Approximate values: calculated results with some random noise added.

For the complex binding energy (neutral pair from neutral constituents, energy released on pairing) of the complex formed by B on the Ga site and Li at an interstitial site in zinc-blende GaAs, approximate HSE yields about 0.21 eV.
Our approximate HSE estimate of the complex binding energy (neutral pair from neutral constituents, energy released on pairing) for Sb on Sn's site next to Zn on Sn's site in rutile SnO2 (P42/mnm) is about 2.61 eV.
What does approximate HSE give for the complex binding energy (neutral pair from neutral constituents, energy released on pairing) of a vacancy of Si next to interstitial Li in diamond cubic Si (Fd-3m) (remark: the atom fills the vacancy)? about 1.55 eV.
The approximate HSE value of the complex binding energy (neutral pair from neutral constituents, energy released on pairing) for the complex formed by a substitutional Pt atom and a Si self-interstitial in diamond cubic Si (Fd-3m) (remark: Pt_Si–Si_i(0) has rearranged away from the named sites) is 4.10 eV.
For Hf on Ga's site next to Sn on Ga's site in β-Ga2O3 (C2/m), we find the approximate HSE complex binding energy (neutral pair from neutral constituents, energy released on pairing) to be about -0.3 eV.
Next is the complex formed by a substitutional Mg atom and a substitutional Si atom in cubic C (Fd-3m), where approximate HSE puts the complex binding energy (neutral pair from neutral constituents, energy released on pairing) at 2.43 eV.
Going by approximate HSE, the complex binding energy (neutral pair from neutral constituents, energy released on pairing) for the complex formed by F on the O site and Sc on the Ti site in tetragonal SrTiO3 (I4/mcm) (remark: sensitive to the host's soft mode; the perfect host can distort, which the reference lacks) should be 2.9 eV.
Approximate HSE puts the complex binding energy (neutral pair from neutral constituents, energy released on pairing) for the complex formed by Ca on the Al site and an Al vacancy defect in α-Al2O3 (R-3c) (remark: Ca_Al–v_Al(0) can rearrange into a lower defect; Ca_Al–v_Al can rearrange into a lower defect; v_Al can rearrange into a lower defect) at about 2.46 eV.
In the case of the complex formed by B on the Si site and C on the Si site in alpha-quartz SiO2 (P3_221), the complex binding energy (neutral pair from neutral constituents, energy released on pairing) from approximate HSE is about 1.5 eV.
The complex binding energy (neutral pair from neutral constituents, energy released on pairing) obtained with approximate HSE for Mg on Ga's site next to N on As's site in zinc-blende GaAs (F-43m) is 1.0 eV.
For a system consisting of a vacancy of Si next to a vacancy of Si in 3C-SiC (F-43m) (remark: v_Si–v_Si(0) can rearrange into a lower defect; v_Si can rearrange into a lower defect), the approximate HSE complex binding energy (neutral pair from neutral constituents, energy released on pairing) is 0.44 eV.
Applied to the complex formed by As on the Si site and Mg on the Si site in 4H-SiC, approximate HSE gives the complex binding energy (neutral pair from neutral constituents, energy released on pairing) as 3.1 eV.
Our approximate HSE estimate of the complex binding energy (neutral pair from neutral constituents, energy released on pairing) for the complex formed by a substitutional B atom and F at an interstitial site in c-Si is 1.56 eV.
Using approximate HSE, we find that the complex binding energy (neutral pair from neutral constituents, energy released on pairing) for the complex formed by P on the Ge site and P on the Ge site in hexagonal GeO2 (remark: the host may rearrange around P_Ge–P_Ge(0)) is 0.95 eV.
Approximate HSE complex binding energy (neutral pair from neutral constituents, energy released on pairing) for the complex formed by Be on the Ga site and Te on the As site in CuAu-I ordered In0.5Ga0.5As (P-4m2, modeled as an ordered alloy): 1.19 eV.
The complex binding energy (neutral pair from neutral constituents, energy released on pairing) that approximate HSE assigns to the complex formed by a Si-on-Hf antisite defect and H at an interstitial site in zircon-type HfSiO4 is 2.5 eV.
For the complex binding energy (neutral pair from neutral constituents, energy released on pairing) of the complex formed by Mg on the Cu site and an O vacancy defect in cuprite (Cu2O) (remark: Mg_Cu–v_O(0) has rearranged away from the named sites), approximate HSE yields -0.10 eV.
